Estimated by a model fitted to DFT

Compound  Theory  Remark  Interface separation energy [J/m²]
Fm-3m Pd(100) on R-3m CuCrO2(1-102)  surrogate r²SCAN+rVV10  this method failed a lab check: work of separation  1.83